Estimates, from a fitted model

# ML-estimated band gap [electron-volts]; ML-estimated bulk modulus [GPa]; ML-estimated high-frequency permittivity; ML-estimated θ_D [K]
C0.0003GaN0.9997: 3.37 207 5.1 636
ordered MnTe0.5S0.5: 2.15 45.7 7.7 207
BaZnSiTe4: 1.75 24.7 7.1 166
K2YCu2BiTe6: 0.57 28.2 10 161
Ba2TmAlSe5: 2.54 44.0 5.5 219
Nd3.6Tm0.4InSbS9 (P43212, No. 96): 1.97 62 7.2 268
AsCd5O6: 2.39 127 4.8 321
Sr2Ag2TiS5: 1.31 57 7.4 259
KGe2P3: 1.47 33.6 8 289
Mg2BeSi2O7: 7.99 146 2.6 764
Ba2CdTe0.8Mo0.2O6 (P21/c): 3.15 123 4.1 368
Ag5P(S2Br)2: 2.55 35.2 5.6 153
RuSeO5: 1.39 41.5 7.0 337
Cs3Sb0.35Bi1.65Cl9: 2.97 13.9 3.5 143
Cs2RbBiCl6: 3.34 15.4 3.0 143
Gd0.9Eu0.1H3O3: 5.56 70 3.4 383